# Learned estimates of DFT results for possibly hypothetical materials (not simulated directly)

At the ML-r2SCAN+rVV10 level, CeHf2Sb in P4/mmm shows an interband ε$_{2}$ at 0.75 eV of 47.7.
At the ML-r²SCAN level, Au$_{2}$Cu$_{2}$Ga$_{6}$Mn in Pmmn shows an interband ε$_{2}$ at 0.75 eV of 64.
According to ML-r²SCAN, MnLa$_{2}$Mg in P4mm has an interband ε$_{2}$ at 0.75 eV of 62.
According to ML-r²SCAN, Pd8NiSi2 in P-62m has an interband ε$_{2}$ at 0.75 eV of 57.
At the ML-r2SCAN+rVV10 level, InLaB in P4/nmm shows an interband ε$_{2}$ at 0.75 eV of 31.1.
At the ML-r²SCAN level, GaRhSrSi$_{3}$ in Pmma shows an interband ε$_{2}$ at 0.75 eV of 26.5.
At the ML-r²SCAN level, Ru$_{2}$NbTi in P4/mmm shows an interband ε$_{2}$ at 0.75 eV of 40.1.
According to ML-r2SCAN+rVV10, Sc$_{6}$Ge$_{2}$Se$_{3}$S in P-42m has an interband ε$_{2}$ at 0.75 eV of 6.2.
At the ML-r²SCAN level, LaRu$_{3}$Y$_{4}$ in P4/mmm shows an interband ε$_{2}$ at 0.75 eV of 44.3.
According to ML-r²SCAN, Ga$_{2}$Ir$_{2}$Sc in P2$_{1}$/m has an interband ε$_{2}$ at 0.75 eV of 36.2.
At the ML-r²SCAN level, InAu$_{5}$Y in I-4m2 shows an interband ε$_{2}$ at 0.75 eV of 45.9.
According to ML-r2SCAN+rVV10, SnLi$_{14}$Ba$_{7}$B$_{7}$Se$_{31}$ in Pbam has an interband ε$_{2}$ at 0.75 eV of 1.46.
At the ML-r²SCAN level, InCo2NiAsS2 in P63mc shows an interband ε$_{2}$ at 0.75 eV of 26.1.
At the ML-r²SCAN level, Pt$_{2}$Cr$_{2}$Zn$_{4}$Sc$_{2}$La$_{5}$ in R-3 shows an interband ε$_{2}$ at 0.75 eV of 52.
At the ML-r²SCAN level, Ga$_{3}$Au$_{2}$Y in C2/m shows an interband ε$_{2}$ at 0.75 eV of 54.
According to ML-r²SCAN, V$_{35}$La$_{2}$Ba$_{3}$ in I4/mmm has an interband ε$_{2}$ at 0.75 eV of 55.
According to ML-r2SCAN+rVV10, Sc5SbO4 in Immm has an interband ε$_{2}$ at 0.75 eV of 26.2.
According to ML-r²SCAN, Ag$_{5}$Sc$_{2}$Lu$_{3}$Ge$_{5}$ in P-62m has an interband ε$_{2}$ at 0.75 eV of 19.0.
At the ML-r²SCAN level, AgCa$_{2}$Ba$_{6}$ in Pmmn shows an interband ε$_{2}$ at 0.75 eV of 37.0.
At the ML-r²SCAN level, PtPd$_{2}$Ti in P4/mmm shows an interband ε$_{2}$ at 0.75 eV of 15.4.
At the ML-r²SCAN level, TiRh12Zn3 in P4/mmm shows an interband ε$_{2}$ at 0.75 eV of 95.
According to ML-r²SCAN, Be4CrSn3 in I-4m2 has an interband ε$_{2}$ at 0.75 eV of 32.8.
According to ML-r²SCAN, Mg4Al2Ag3Pt3 in C2 has an interband ε$_{2}$ at 0.75 eV of 60.
At the ML-r²SCAN level, Ni$_{4}$HoP$_{2}$ in P4$_{2}$/mnm shows an interband ε$_{2}$ at 0.75 eV of 54.
According to ML-r²SCAN, Al$_{2}$Pd$_{3}$Ga in C2/c has an interband ε$_{2}$ at 0.75 eV of 46.8.
According to ML-r²SCAN, InCuRh$_{2}$Y$_{4}$ in R-3m has an interband ε$_{2}$ at 0.75 eV of 43.0.
According to ML-r²SCAN, Os$_{10}$Mo$_{5}$Nb$_{3}$Ca$_{2}$ in R3m has an interband ε$_{2}$ at 0.75 eV of 61.
According to ML-r²SCAN, Ni$_{3}$Sc$_{2}$Si$_{5}$ in Ibam has an interband ε$_{2}$ at 0.75 eV of 44.7.
At the ML-r²SCAN level, Sr6CoSi2 in P-62m shows an interband ε$_{2}$ at 0.75 eV of 16.0.
According to ML-r²SCAN, CuPt$_{2}$Mg in P-42$_{1}$m has an interband ε$_{2}$ at 0.75 eV of 34.7.
According to ML-r²SCAN, AgCr2Se4 in Fd-3m has an interband ε$_{2}$ at 0.75 eV of 12.5.
According to ML-r²SCAN, MoGa$_{5}$InTi$_{5}$ in Cmmm has an interband ε$_{2}$ at 0.75 eV of 40.2.